Surrogate-model predictions

Calculations on TaNi₃(100) with a Ta₂Ni(110) overlayer with ML-predicted r2SCAN+rVV10 yield a work of separation of 5.5 J/m².

Calculations on tetragonal ZrO₂(101) with a Nb₃Ge(111) overlayer with ML-predicted r2SCAN+rVV10 (remark: this method failed a lab check: work of separation) yield a work of separation of 2 J/m².

Calculations on GaP(110) with a ScNiSb(110) overlayer with ML-predicted r2SCAN+rVV10 yield a work of separation of 1.5 J/m².

With ML-predicted r2SCAN+rVV10, we obtain for InTe(110) with a BaNb₄O₆(001) overlayer a work of separation of 0.9 J/m².

Calculations on Fm-3m NdSb(100) on Aea2 Si2CN4(100) with ML-predicted r2SCAN+rVV10 (remark: this method failed a lab check: work of separation) yield a work of separation of 1.2 J/m².

Calculations on AgTaF₆(001) with a Na₃OCl(100) overlayer with ML-predicted r2SCAN+rVV10 yield a work of separation of 1.1 J/m².

Calculations on MgSb₂O₆(101) with a ScTaO₄(010) overlayer with ML-predicted r2SCAN+rVV10 yield a work of separation of 1.3 J/m².

With ML-predicted r2SCAN+rVV10, we obtain for Pm-3m ScPt3(110) on P212121 Ag2GeO3(001) (remark: this method failed a lab check: work of separation) a work of separation of 2.7 J/m².

Calculations on Ru(0001) with a TaN(112̄0) (P6̄2m) overlayer with ML-predicted r2SCAN+rVV10 yield a work of separation of 3.1 J/m².

Calculations on Pnma HfSi(001) on Fm-3m PbSe(111) with ML-predicted r2SCAN+rVV10 (remark: this method failed a lab check: work of separation) yield a work of separation of 1 J/m².

Calculations on Rb₂S(111) with a Mg(101̄0) overlayer with ML-predicted r2SCAN+rVV10 (remark: this method failed a lab check: work of separation) yield a work of separation of 0.3 J/m².

Calculations on NiSi(011) with a MgCu₂(100) overlayer with ML-predicted r2SCAN+rVV10 yield a work of separation of 2.9 J/m².

With ML-predicted r2SCAN+rVV10, we obtain for Be(0001) with a bcc W(100) overlayer a work of separation of 4.5 J/m².

With ML-predicted r2SCAN+rVV10, we obtain for P42/mnm RuO2(100) on F-43m ScPtSb(110) (remark: this method failed a lab check: work of separation) a work of separation of 2.6 J/m².

With ML-predicted r2SCAN+rVV10, we obtain for Ta₃B₂(100) with a PtAl(100) overlayer a work of separation of 3.7 J/m².

Calculations on Ba₃SiO₅(001) with a TaSb₂(201̄) overlayer with ML-predicted r2SCAN+rVV10 (remark: this method failed a lab check: work of separation) yield a work of separation of 0.8 J/m².

Calculations on Pt₃Sn(111) on an Al-terminated Ti₂AlC(0001) substrate with ML-predicted r2SCAN+rVV10 (remark: this method has passed no lab check, and failed one on pairs that react) yield a work of separation of 3.8 J/m².

With ML-predicted r2SCAN+rVV10, we obtain for TiAl(001) with a Hf₃AlN(001) overlayer a work of separation of 4.1 J/m².

Calculations on V₂C(110) with a ZrB₁₂(110) overlayer with ML-predicted r2SCAN+rVV10 yield a work of separation of 6.7 J/m².

Calculations on BeSiN₂(100) with a Zr(0001) overlayer with ML-predicted r2SCAN+rVV10 (remark: this method failed a lab check: work of separation) yield a work of separation of 3.4 J/m².

Calculations on Gd₃NbO₇(100) with a CsBr(110) overlayer with ML-predicted r2SCAN+rVV10 yield a work of separation of 0.9 J/m².

Calculations on Si(100) with a MgTe(101̄0) overlayer with ML-predicted r2SCAN+rVV10 yield a work of separation of 0.9 J/m².

Calculations on TiN(001) on S-ended Ti2SC(0001) (211 MAX structure) with ML-predicted r2SCAN+rVV10 (remark: this method has passed no lab check, and failed one on pairs that react) yield a work of separation of 1.6 J/m².

With ML-predicted r2SCAN+rVV10, we obtain for R-3m Ti5Al2C3(0001) on I4/mmm WSi2(110) a work of separation of 4.8 J/m².